# ML estimates for real and hypothetical materials

[ML-r2SCAN] orthorhombic barium yttrium oxide [Cmcm]: highest zone-center longitudinal optical phonon frequency = 599 cm⁻¹
[ML-r2SCAN+rVV10] tetragonal GaAgSiSe4 [I-4]: highest zone-center longitudinal optical phonon frequency = 427 cm⁻¹
[ML-r2SCAN+U+rVV10] Al2TiCl8 [C2/c]: highest zone-center longitudinal optical phonon frequency = 571 cm⁻¹
[ML-r2SCAN+U] monoclinic Sn3Co2O8 [C2/m]: highest zone-center longitudinal optical phonon frequency = 673 cm⁻¹
[ML-r2SCAN+rVV10] orthorhombic SnLi2SrSeS3 [Fmmm]: highest zone-center longitudinal optical phonon frequency = 430 cm⁻¹
[ML-r2SCAN+rVV10] tetragonal cadmium(II) telluride [P4_2/mnm]: highest zone-center longitudinal optical phonon frequency = 171 cm⁻¹
[ML-r2SCAN] tetragonal Hg2GeSe4 [I-42m]: highest zone-center longitudinal optical phonon frequency = 284 cm⁻¹
[ML-r2SCAN+U] monoclinic MnAs2O6 [C2/c]: highest zone-center longitudinal optical phonon frequency = 973 cm⁻¹
[ML-r2SCAN+rVV10] monoclinic Ca2BF7 [Pc]: highest zone-center longitudinal optical phonon frequency = 1100 cm⁻¹
[ML-r2SCAN+rVV10] monoclinic Cs2Ge2O5 [C2/c]: highest zone-center longitudinal optical phonon frequency = 901 cm⁻¹
[ML-r2SCAN] trigonal KMnZn2Sn2O6F [P-31c]: highest zone-center longitudinal optical phonon frequency = 682 cm⁻¹
[ML-r2SCAN] monoclinic GaRbH2As2O8 [C2/c]: highest zone-center longitudinal optical phonon frequency = 3049 cm⁻¹